Estimated by a model fitted to DFT

{"compound": "baddeleyite-type HfO2", "system": "Cr_i interstitial beside Na on the Hf site", "method": "estimated HSE06", "remark": "shallow levels aren't counted", "transition level for 0/-1 relative to the VBM [eV]": 3.02}
{"compound": "zinc-blende BN", "system": "F_i defect paired with the O-on-N substitution at nearest-neighbour distance", "method": "ML-estimated HSE06", "remark": "shallow levels aren't counted", "transition level for +1/0 relative to the VBM [eV]": 0.2}
{"compound": "θ-Al2O3", "system": "single I atom replacing O as a nearest neighbour of F substituting for O", "method": "surrogate HSE06", "remark": "shallow levels aren't counted", "E(0/-2) − E_VBM [eV]": 6.5}
{"compound": "HfZrO4", "space_group": "Pc", "system": "one Sc atom in place of a host Zr atom and a single Si atom replacing Hf on neighbouring sites, an ordered alloy", "method": "surrogate HSE06", "remark": "shallow levels aren't counted", "position of the 0/-1 level above the VBM [eV]": 1.14}
{"compound": "zinc-blende GaAs", "system": "F_i defect as a nearest neighbour of the N interstitial", "method": "surrogate HSE06", "remark": "shallow levels aren't counted", "energy of the -1/-2 transition above the valence band top [eV]": 1.11}
{"compound": "2H-WS2", "space_group": "P63/mmc", "system": "Be on W's site next to a vacancy of S", "method": "ML-predicted HSE06", "remark": "shallow levels aren't counted", "0/-1 level relative to the VBM [eV]": 0.63}
{"compound": "2H-AlN", "system": "Ca_Al-K_i complex", "method": "surrogate HSE06", "remark": "shallow levels aren't counted", "thermodynamic charge transition level (+2/+1) from the valence band [eV]": 0.09}
{"compound": "CuAu-I ordered InGaAs2", "system": "nearest-neighbour pair of one O atom in place of a host As atom and the S_As substitutional defect, an ordered alloy", "method": "estimated HSE06", "remark": "shallow levels aren't counted", "+2/0 charge-state transition energy above the VBM [eV]": 0.5}
{"compound": "α-quartz SiO2", "space_group": "P3221", "system": "calcium substituting for silicon paired with an O_i interstitial", "method": "estimated HSE06", "remark": "shallow levels aren't counted", "thermodynamic charge transition level (0/-1) from the valence band [eV]": 2.66}
{"compound": "β-Ga2O3", "system": "N in place of one O atom next to P on the Ga site", "method": "ML-estimated HSE06", "remark": "shallow levels aren't counted", "ε(+3/+2) referenced to the valence band edge [eV]": 0.83}
{"compound": "diamond cubic Si", "system": "nearest-neighbor pair of selenium at a silicon site and silver at a silicon site", "method": "ML-predicted HSE06", "remark": "shallow levels aren't counted", "+1/0 level, VBM-referenced [eV]": 0.42}
{"compound": "4H-SiC", "space_group": "P63mc", "system": "nearest-neighbor pair of a Ni atom at an interstitial site and a Ti atom occupying a Si site", "method": "estimated HSE06", "remark": "shallow levels aren't counted", "transition level above valence band (0/-1) [eV]": 2.76}
{"compound": "InGaZnO4", "space_group": "P2/m", "system": "substitutional Te on the O site and the V_O defect side by side, an ordered alloy", "method": "ML-HSE06", "remark": "shallow levels aren't counted", "transition level for +4/+2 relative to the VBM [eV]": 0.59}
{"compound": "β-Si3N4", "system": "Ge on Si's site next to interstitial Mn", "method": "estimated HSE06", "remark": "shallow levels aren't counted", "ε(-1/-2) above the valence band maximum [eV]": 4.98}
{"compound": "zircon (ZrSiO4)", "system": "Mg_Zr-Y_Zr complex", "method": "ML-predicted HSE06", "remark": "shallow levels aren't counted", "-1/-2 level, VBM-referenced [eV]": 1.39}
{"compound": "alpha-GaN", "system": "Y substituting for Ga directly beside the Sr_Ga substitutional defect", "method": "ML-estimated HSE06", "remark": "shallow levels aren't counted", "thermodynamic +1/0 level above the valence band [eV]": 0.31}
{"compound": "wurtzite BeO", "space_group": "P63mc", "system": "extra, interstitial Li atom paired with a Ni_i interstitial", "method": "surrogate HSE06", "remark": "shallow levels aren't counted", "location of ε(+3/+2) above the valence band edge [eV]": 2.27}
{"compound": "diamond-cubic Ge", "space_group": "Fd-3m", "system": "Re on Ge's site next to interstitial Li", "method": "ML-estimated HSE06", "remark": "shallow levels aren't counted", "ε(+1/0) referenced to the valence band edge [eV]": 0.67}
{"compound": "diamond", "system": "interstitial Na next to the Cl-on-C substitution", "method": "ML-HSE06", "remark": "shallow levels aren't counted", "transition level above valence band (+1/0) [eV]": 3.09}
{"compound": "cubic Y2O3", "space_group": "Ia-3", "system": "nearest-neighbour pair of Sn at a site normally held by Y and the F-on-O substitution", "method": "ML-HSE06", "remark": "shallow levels aren't counted", "transition level above valence band (+2/0) [eV]": 3.53}
{"compound": "bixbyite Sc2O3", "system": "Cr_i-Cu_i complex", "method": "ML-estimated HSE06", "remark": "shallow levels aren't counted", "-1/-2 charge-state transition energy above the VBM [eV]": 5.64}
{"compound": "bixbyite In2O3", "system": "Re at a site normally held by In and Ti occupying one In site on neighbouring sites", "method": "surrogate HSE06", "remark": "shallow levels aren't counted", "transition level above valence band (+4/+3) [eV]": 1.64}
{"compound": "fluorite CaF2", "system": "nearest-neighbor pair of W at a Ca site and N substituting for F", "method": "estimated HSE06", "remark": "shallow levels aren't counted", "thermodynamic charge transition level (+5/+4) from the valence band [eV]": 1.17}
{"compound": "HfSiO4", "space_group": "I41/amd", "system": "nearest-neighbor pair of a carbon atom at an interstitial site and gallium substituting for silicon", "method": "ML-estimated HSE06", "remark": "shallow levels aren't counted", "-2/-3 charge-state transition energy above the VBM [eV]": 5.2}